Machine-learning estimates, not calculations

ML-estimated HSE06 predicts that Ag on C's site next to Be on Si's site in 4H-SiC (P63mc) has a charge-conserving binding energy for Ag_C(-1) + Be_Si(-2) → Ag_C–Be_Si(-3) of 0.41 eV.
ML-HSE06 predicts that substitutional Y on the Ga site as a nearest neighbour of K substituting for Ga in wurtzite GaN has a binding energy with the Fermi level at the conduction band's bottom of 0.04 eV.
ML-predicted HSE06 predicts that an In_Ga substitution beside an iodine atom occupying an arsenic site in zinc-blende GaAs has a binding energy (positive if they attract) (I_As(+2) + In_Ga(0) → I_As–In_Ga(+2)) of 0.03 eV.
surrogate HSE06 predicts that the Ta_Hf substitutional defect next to a single Nb atom replacing Hf in monoclinic HfO2 has a binding energy for Nb_Hf(-1) + Ta_Hf(-1) → Nb_Hf–Ta_Hf(-2) of -0.07 eV.
ML-HSE06 gives a nearest-neighbor pair of an O atom at an interstitial site and substitutional Zn on the Al sublattice in alpha-Al2O3 (R-3c) a Fermi-level-dependent binding energy at the conduction band's bottom of -0.52 eV.
ML-predicted HSE06 predicts that Sb occupying one C site in the first coordination shell of the Al-on-C substitution in diamond (C) has a binding energy with pair and constituents neutral of 4.08 eV.
surrogate HSE06 gives Ag on Si's site next to interstitial Li in diamond cubic Si (Fd-3m) a neutral binding energy of 1.2 eV.
ML-predicted HSE06 gives Si on Ge's site next to Ti on Ge's site in rutile GeO2 a binding energy (positive if they attract) (Fermi level at the conduction band's bottom) of 0.03 eV.
ML-estimated HSE06 predicts that the 1NN complex of the Si-on-Sn substitution with Mn on the Sn sublattice in litharge-type SnO has a defect-pair binding energy for Mn_Sn(+1) + Si_Sn(0) → Mn_Sn–Si_Sn(+1) of 0.15 eV.
estimated HSE06 predicts that Be on La's site next to interstitial K in hexagonal La2O3 has a reaction energy gain for Be_La(-1) + K_i(+1) → Be_La–K_i(0) of 0.85 eV.
surrogate HSE06 predicts that Hf on Mo's site next to interstitial H in 2H-MoS2 (P63/mmc) has an association energy for Hf_Mo(-1) + H_i(+1) → Hf_Mo–H_i(0) of 0.78 eV.
ML-predicted HSE06 predicts that the Re_W-Si_S pair in 2H-WS2 has a defect-pair binding energy for Re_W(+1) + Si_S(0) → Re_W–Si_S(+1) of 0.42 eV.
ML-predicted HSE06 predicts that substitutional Ta on the Zr site directly beside the C interstitial in m-ZrO2 has a fixed-charge binding energy for Ta_Zr(0) + C_i(-2) + e⁻ → Ta_Zr–C_i(-3) of 0.59 eV.
estimated HSE06 gives the V_O-F_i complex in bixbyite In2O3 a pair binding energy at total charge +1 of 1.51 eV.
surrogate HSE06 gives one Sr atom in place of a host La atom directly beside interstitial Co in rhombohedral LaAlO3 (R-3c) a binding energy (attraction positive) for Sr_La(-1) + Co_i(-1) → Sr_La–Co_i(-2) of 0.07 eV.
ML-predicted HSE06 gives a Mo_Ti substitution next to a H interstitial in rutile (TiO2) a binding energy for Mo_Ti(+2) + H_i(+1) → Mo_Ti–H_i(+3) of 0 eV.
ML-HSE06 predicts that the Lu-on-Al substitution adjacent to the Ti_Al substitutional defect in 2H-AlN has a binding energy of the -1 complex of 0.29 eV.
ML-predicted HSE06 gives a V_F vacancy beside substitutional tellurium on the fluorine sublattice in fluorite CaF2 a binding energy associated with Te_F(+1) + v_F(+1) → Te_F–v_F(+2) of 0.89 eV.
estimated HSE06 gives the Lu_Sn-Mg_Sn pair in rutile SnO2 (P42/mnm) a complex binding energy with E_F at the valence band's top of 1.08 eV.
surrogate HSE06 predicts that As on Ge's site next to P on Si's site in SiGe, ordered as zinc blende (the real alloy is random) has a binding energy for E_F pinned at the valence band's top of -0.71 eV.
ML-HSE06 gives the H interstitial next to an interstitial C atom in wurtzite ZnO (P63mc) a binding energy (positive if they attract) (C_i(+1) + H_i(+1) → C_i–H_i(+2)) of -0.13 eV.
ML-predicted HSE06 predicts that As on O's site next to interstitial Cr in alpha-quartz SiO2 (P3221) has a complex binding energy, As_O(+2) + Cr_i(+2) → As_O–Cr_i(+4) of -1.13 eV.
ML-HSE06 predicts that Ge replacing a Ga atom next to an extra, interstitial Ga atom in β-Ga2O3 has a binding energy (positive if they attract) (Fermi level at the conduction band's bottom) of 0.22 eV.
surrogate HSE06 gives Ge on Sr's site next to interstitial Be in tetragonal SrTiO3 (I4/mcm) a binding energy with pair and constituents neutral of 1.09 eV.
surrogate HSE06 predicts that a nearest-neighbor pair of a Na interstitial and a B atom at an interstitial site in BN (F-43m) has a defect-pair binding energy for B_i(-2) + Na_i(+1) → B_i–Na_i(-1) of 3.2 eV.
ML-HSE06 predicts that the nearest-neighbour pair of Lu substituting for Si and a single F atom replacing O in Si2N2O (Cmc21) has a pair binding energy (F_O(+1) + Lu_Si(0) → F_O–Lu_Si(+1)) of 1.32 eV.
ML-predicted HSE06 gives the Si_N-Y_Si complex in β-Si3N4 an energy released by the reaction Si_N(+2) + Y_Si(+1) → Si_N–Y_Si(+3) of 4.66 eV.
estimated HSE06 predicts that Sn at a Sc site paired with a Na_i interstitial in bixbyite Sc2O3 has a binding energy of the neutral pair of 2.19 eV.